Properties predicted by machine learning for possibly hypothetical materials

Q: What does ML-r²SCAN+U give for Sr$_{7}$Cu$_{16}$ZnO$_{24}$ (Pm, No. 6)?
A: The hole mass is 1.5 m_e.

Task: estimate the ML-DFT (r2SCAN) result for Rb2MoAs2O9 (P-1).
Answer: hole mass 15 m_e